Estimates for ideal, clean interfaces

Crystal; Method; Work of separation [J/m²]
film of silver thioarsenate (110) on HgCdO2(100); estimated r2SCAN+rVV10; 0.5